A fitted model's guesses for real and hypothetical materials:

Ca2Hf7O16 (I41/a) by ML-r2SCAN+U, with HSE06's ε∞ -> static dielectric constant 23
Pb2GdGa3O8 (Pn-3m) by ML-r2SCAN and HSE06 -> static dielectric constant 18
Ba2PdTiO6 (Pmmn) by ML-r2SCAN -> static dielectric constant 47
Ag2MgTiS4 (I-4) by ML-r2SCAN and PBEsol+U -> static dielectric constant 10
RaSbF7 (P-1) by ML-r2SCAN -> static dielectric constant 7
HfZrW4O16 (I-42m) by ML-r2SCAN -> static dielectric constant 14
Cs2Li2P2Se6 (C2/m) by ML-r2SCANh -> static dielectric constant 7
CaFe2O4 (P21/c) by ML-r2SCANh -> static dielectric constant 12
SrTa4O11 (P6322) by ML-r2SCANh -> static dielectric constant 39
RbCu2La3Te6 (C2/m) by ML-r2SCAN and r2SCAN+rVV10 -> static dielectric constant 15
KHI2 (C2/m) by ML-r2SCAN and r2SCAN+rVV10 -> static dielectric constant 7
MgCrF6 (R-3) by ML-PBEsol+U -> static dielectric constant 6.3